{"compound": "Sr₉Cu₂Zn₄O₁₄", "space_group": "C2/m", "system": "Na(Sr) defect, Δμ at the growth limit of lowest defect ΔHf", "method": "ML-r²SCAN with HSE06 band edges", "remark": "further charges may be stable", "formation energy with Fermi level in mid gap [eV]": 0.23}
{"compound": "In₈Sb₇P", "space_group": "Pnnm", "system": "P(Sb) defect, Δμ at the growth limit of lowest defect ΔHf", "method": "ML-r²SCAN+rVV10 with HSE06 band edges", "remark": "further charges may be stable", "formation energy with Fermi level in mid gap [eV]": 0.07}
{"compound": "Ga₃AlP₄", "space_group": "Pm", "system": "P(Ga) defect, Δμ at the growth limit of lowest defect ΔHf", "method": "ML-r²SCAN with HSE06 band edges", "remark": "further charges may be stable", "formation energy with Fermi level in mid gap [eV]": 1.88}
{"compound": "K₂Ca₆Si₄O₁₅", "space_group": "P2/c", "system": "Br(O) defect, Δμ at the growth limit of lowest defect ΔHf", "method": "ML-r²SCAN with HSE06 band edges", "remark": "further charges may be stable", "formation energy with Fermi level in mid gap [eV]": 2.07}
{"compound": "Ag3InGeO5", "space_group": "P21/m", "system": "Pd on Ag's site", "method": "an ML model of the study of a defect (r²SCAN, against HSE06's band edges, with one trapped carrier's self-interaction removed)", "remark": "further charges may be stable", "defect's formation energy in mid-gap, under the growth that favours it [eV]": 1.23}
{"compound": "SrSnSe3", "space_group": "Pnma", "system": "interstitial Sn, in the growth that favours it most", "method": "ML-r²SCAN+rVV10 with HSE06 band edges", "remark": "further charges may be stable", "formation energy with Fermi level in mid gap [eV]": 1.68}
{"compound": "K₂Li₂ThSe₄", "space_group": "C2/m", "system": "K(Li) defect, Δμ at the growth limit of lowest defect ΔHf", "method": "ML-r²SCAN+rVV10 with HSE06 band edges", "remark": "further charges may be stable", "formation energy with Fermi level in mid gap [eV]": 1.05}
{"compound": "Hf3GeO8", "space_group": "I-42m", "system": "Si on Ge's site, in the growth that favours it most", "method": "ML-r²SCAN with HSE06 band edges", "remark": "further charges may be stable", "formation energy with Fermi level in mid gap [eV]": 0.31}
{"compound": "GeSe", "space_group": "Pnma", "system": "As(Se) defect, Δμ at the growth limit of lowest defect ΔHf", "method": "ML-r²SCAN+rVV10 with HSE06 band edges", "remark": "further charges may be stable", "formation energy with Fermi level in mid gap [eV]": 0.43}
{"compound": "BaMn₂Bi₂", "space_group": "I4/mmm", "system": "Mnᵢ defect, Δμ at the growth limit of lowest defect ΔHf", "method": "ML-r²SCAN+rVV10 with HSE06 band edges", "remark": "further charges may be stable", "formation energy with Fermi level in mid gap [eV]": 1.39}
{"compound": "HgCd₂Te₂Se", "space_group": "Cmc2₁", "system": "Te(Se) defect, Δμ at the growth limit of lowest defect ΔHf", "method": "ML-r²SCAN+rVV10 with HSE06 band edges", "remark": "further charges may be stable", "formation energy with Fermi level in mid gap [eV]": -0.04}
{"compound": "Mg₂SiO₄", "space_group": "Imma", "system": "Na(Mg) defect, Δμ at the growth limit of lowest defect ΔHf", "method": "ML-r²SCAN with HSE06 band edges", "remark": "further charges may be stable", "formation energy with Fermi level in mid gap [eV]": 0.27}
{"compound": "Cu₃AuSe₃", "space_group": "Pnma", "system": "Al(Cu) defect, Δμ at the growth limit of lowest defect ΔHf", "method": "ML-r²SCAN with HSE06 band edges", "remark": "further charges may be stable", "formation energy with Fermi level in mid gap [eV]": 1.74}
{"compound": "GaAl3As4", "space_group": "P-43m", "system": "As vacancy, in the growth that favours it most", "method": "ML-r²SCAN with HSE06 band edges", "remark": "further charges may be stable", "formation energy with Fermi level in mid gap [eV]": 3.33}
{"compound": "Sr₂LuGaSe₅", "space_group": "R3̄m", "system": "Seᵢ defect, Δμ at the growth limit of lowest defect ΔHf", "method": "ML-r²SCAN+rVV10 with HSE06 band edges", "remark": "further charges may be stable", "formation energy with Fermi level in mid gap [eV]": 1.37}
{"compound": "Be₂CdTe₃", "space_group": "Cc", "system": "Znᵢ defect", "method": "an ML model of the study of a defect (r²SCAN+rVV10, against HSE06's band edges)", "remark": "further charges may be stable", "defect's formation energy in mid-gap, under the growth that favours it [eV]": 2.93}
{"compound": "Sr(OH)Br", "space_group": "Pnma", "system": "v(O) defect, Δμ at the growth limit of lowest defect ΔHf", "method": "ML-r²SCAN with HSE06 band edges", "remark": "further charges may be stable", "formation energy with Fermi level in mid gap [eV]": 1.72}
{"compound": "MgZnSe2", "space_group": "Cm", "system": "Al on Zn's site, in the growth that favours it most", "method": "ML-r²SCAN+rVV10 with HSE06 band edges", "remark": "further charges may be stable", "formation energy with Fermi level in mid gap [eV]": -0.40}
{"compound": "Cd2MnSe3", "space_group": "Imm2", "system": "Cd on Mn's site, in the growth that favours it most", "method": "ML-r²SCAN+rVV10 with HSE06 band edges", "remark": "further charges may be stable", "formation energy with Fermi level in mid gap [eV]": 0.01}
{"compound": "Dy3Ag3As4", "space_group": "Imma", "system": "Mg on Dy's site, in the growth that favours it most", "method": "ML-r²SCAN with HSE06 band edges", "remark": "further charges may be stable", "formation energy with Fermi level in mid gap [eV]": 0.48}
{"compound": "Ga₂AlN₃", "space_group": "Imm2", "system": "Ni(Ga) defect, Δμ at the growth limit of lowest defect ΔHf", "method": "ML-r²SCAN with HSE06 band edges", "remark": "further charges may be stable", "formation energy with Fermi level in mid gap [eV]": 3.39}
{"compound": "Rb3Sb", "space_group": "P63/mmc", "system": "Te on Sb's site, in the growth that favours it most", "method": "ML-r²SCAN+rVV10 with HSE06 band edges", "remark": "further charges may be stable", "formation energy with Fermi level in mid gap [eV]": -0.18}
{"compound": "Pr₄TeWO₁₀", "space_group": "C2/c", "system": "Prᵢ defect, Δμ at the growth limit of lowest defect ΔHf", "method": "ML-r²SCAN+rVV10 with HSE06 band edges", "remark": "further charges may be stable", "formation energy with Fermi level in mid gap [eV]": 4.90}
{"compound": "wurtzite-stannite Cu₂ZnSnS₄", "system": "Li(Zn) defect, Δμ at the growth limit of lowest defect ΔHf", "method": "ML-r²SCAN with HSE06 band edges", "remark": "further charges may be stable", "formation energy with Fermi level in mid gap [eV]": 0.20}